Crystal; Method; Remark; n-type Schottky barrier height [eV]
P63/mmc Ru(0001) on P63/mmc BaAgP(0001); ML-r2SCAN+rVV10 with HSE06 band edges; this method failed a lab check; 0.97
Au(111)/ZnSb2O6(100); ML-r2SCAN+rVV10 with HSE06 band edges; this method failed a lab check; -0.11